ML-r2SCAN+rVV10 gives F-43m ZnS (111)B deposited on R-3m RbLaO2 (10-14) a shortest distance across the interface of 1.85 Å. ML-r2SCAN gives Sr2Pd2ZnFe [Ibam] a lowest bulk plasmon energy of 8.4 eV.